Machine-learning estimates, not calculations

Calculations on P63/mmc WB2(0001) on Pnma Nb2C(100) with surrogate r2SCAN+rVV10 yield an ideal work of separation (W_sep) of 4.79 J m⁻².
Calculations on a film of FeSn (20-21) (P6/mmm) on PdCoO2 (01-12) (R-3m) with surrogate r2SCAN+rVV10 yield an ideal work of separation (W_sep) of 1.93 J m⁻².
With surrogate r2SCAN+rVV10, we obtain for the interface between Co (0001) and N-terminated Ta2N (−12−11) (ε-Fe2N structure) (remark: this method has passed no lab check, and failed one on pairs that react) a separation work of 3.78 J m⁻².
Calculations on a film of CuSe2 (010) (Pnnm) on Hf5Te4 (100) (I4/m) with surrogate r2SCAN+rVV10 yield an ideal work of separation (W_sep) of 0.72 J m⁻².